Estimates for ideal, clean interfaces

{"compound": "hexagonal Ru(10-10)/body-centered tetragonal In(101)", "method": "ML-estimated r²SCAN+rVV10", "work of separation [J/m²]": 3.1}
{"compound": "trigonal Li₂CeN₂(0001)/cubic Rb₂TeCl₆(111)", "method": "ML-estimated r²SCAN+rVV10", "work of separation [J/m²]": 0.8}
{"compound": "bcc Cs(111)/hexagonal MgB₂(10-11)", "method": "ML-estimated r²SCAN+rVV10", "work of separation [J/m²]": 0.6}
{"compound": "tetragonal MnGa(001)/hexagonal TiB₂(0001)", "method": "ML-estimated r²SCAN+rVV10", "work of separation [J/m²]": 5.7}